Learned estimates of DFT results for known or invented materials (not simulated directly)

Within ML-r2SCAN with hybrid band edges, the Ge₇Sn/Ca₀.₈Al₀.₂O₁.₁ interface (remark: a learned potential made the glass; this method failed a lab check) is found to have a conduction band offset (CBO, Ca₀.₈Al₀.₂O₁.₁ minus Ge₇Sn) of 2.8 eV.
trigonal Au₂VTe₂ in P3̄m1 was studied in ML-HSE06+D3, where its estimated E_gap equals 0.1 eV.
tetragonal MnTi₂₅O₅₂(110) in I4̄ was studied in ML-r2SCAN+U+rVV10, where its VBM depth below vacuum equals 7.5 eV.
tetragonal TaCu₅Zn₄ in P4/mmm was studied in ML-r²SCAN, where its plasma frequency ω_p equals 7.1 eV.
Within ML-r2SCAN+rVV10, monoclinic Cs₂(OH)Cl in P2₁/m is found to have an effective hole mass of 10 m_0.
Neutral V_Au in monoclinic Au₂SiTe₃ in Cc (Au-rich) was studied in ML-r²SCAN, where its formation energy E_f equals 0.3 eV.
Within ML-r²SCAN, trigonal Cu₂ZnAl in P3̄m1 is found to have an electron-phonon resistivity at 300 K of 5 micro-ohm cm.
Within ML-r²SCAN, tetragonal Hf₂WFe₅B₂ in P4/mbm is found to have a plasma frequency ω_p of 1.8 eV.
Within ML-HSE06 with spin–orbit coupling, In0.625Ga0.375As0.625Sb0.375/AlAs0.5625Sb0.4375 on GaSb(001) (remark: this method failed a lab check) is found to have a VBO (In₀.₆₂₅Ga₀.₃₇₅As₀.₆₂₅Sb₀.₃₇₅ relative to AlAs₀.₅₆₂₅Sb₀.₄₃₇₅) of 0.3 eV.
monoclinic Hf₅Sc₅In₁₂Ag₂ in P2 was studied in ML-r²SCAN, where its estimated E_gap equals 0.0 eV.
gold containing dissolved tin at 400 kelvin was studied in ML-r²SCAN, where its ΔG_seg at grain boundaries equals -0.4 eV.
Within ML-r2SCAN+rVV10, Cs2Hg2PdI8 in C2/m is found to have a conduction-band effective mass of 1.1 m_0.
As2OS2 in P4/nmm was studied in ML-r2SCAN+rVV10, where its estimated E_gap equals 0.1 eV.
Within ML-r2SCAN+rVV10, non-crystalline silicon magnesium oxynitride (Mg/(Si+Mg) = 0.18, N/(N+O) = 0.05) (remark: a learned potential made the glass) is found to have a mass density (ρ) of 2.4 g/cm^3.
Within ML-r2SCAN on a learned potential's paths, migration of the P vacancy in cubic YP (yttrium monophosphide) in F4̄3m (ion charge: -3, path: the easiest) is found to have an activation barrier for hopping of 1.4 eV.
Within ML-r2SCAN+rVV10, orthorhombic SrCa₃BiSb₃Ru₄ in Cmc2₁ is found to have a modulus of rigidity (G) of 39 GPa.
Within ML-r²SCAN, the RuSb/GaAs (100) metal-semiconductor junction is found to have an interface energy of 0.8 J/m2.
Within ML-r²SCAN, triclinic CaScBO₄ in P1̄ is found to have an effective hole mass of 4 m_0.
Ca4Pd3Rh8 in P-4m2 was studied in ML-r2SCAN+rVV10, where its plasma frequency ω_p equals 3.6 eV.
MoMn4Ir in P21/m was studied in ML-r²SCAN, where its modulus of rigidity (G) equals 84 GPa.
amorphous Ta65H24O11 at 2.255 g/cm³ was studied in ML-r²SCAN (remark: a learned potential made the glass), where its ε(0) equals 17.
Within ML-r2SCAN+rVV10 with HSE06 band edges, Pnma Sb2S3(100) on R-3m RbTmS2(10-14) (remark: 4f levels left out) is found to have a VBO (Sb₂S₃ relative to RbTmS₂) of -0.1 eV.
Within ML-r2SCAN+rVV10, averaged at 300 K, triclinic Ba₆In₃Cl₂O₃F₁₇ in P1̄ is found to have a direction-averaged hole mass of 20 m_0.
Within ML-r²SCAN, trigonal Y₅HfIr₁₂Al₆ in P3̄m1 is found to have a modulus of rigidity (G) of 88 GPa.
the ZrGe₂/CdS (0001) metal-semiconductor junction was studied in ML-r²SCAN, where its interface energy equals -0.9 J/m2.
non-crystalline B₀.₇₄Si₀.₂₃Li₀.₀₃O₁.₅₈₅ was studied in ML-r2SCAN with HSE06's shift (remark: a learned potential made the glass; this method failed a lab check), where its estimated Tauc gap equals 8.0 eV.
Within ML-r²SCAN, rhombohedral PdAg₆ in R3̄m is found to have an estimated E_gap of 0.0 eV.
Within ML-r2SCAN+rVV10 with HSE06 band edges, Co (0001) bonded to LaGaO₃ (120) (orthorhombic perovskite structure) is found to have an electron injection barrier of 2.4 eV.
Within ML-r2SCAN+rVV10, non-crystalline Ti₀.₆₂Ca₀.₃₈O₁.₆₂ (remark: a learned potential made the glass) is found to have a mass density (ρ) of 3.6 g/cm^3.
Within ML-r2SCAN and r2SCAN+rVV10, triclinic Mg₄Be₆Zn₅Se₁₀S₅ in P1̄ is found to have an ε_s of 9.
S_As in tetragonal AgGa₃As₂Te₂ in P4̄m2 (in the growth that favours it most) was studied in ML-r2SCAN+rVV10 with HSE06 band edges (remark: further charges may be stable), where its formation energy (E_F = E_g/2) equals 1.1 eV.
Hᵢ in tetragonal NaCd₂GaS₄ in I4̄2m was studied in ML-HSE06 (remark: further charges may be stable), where its (+/0) defect level above the top of the valence band equals 2.4 eV.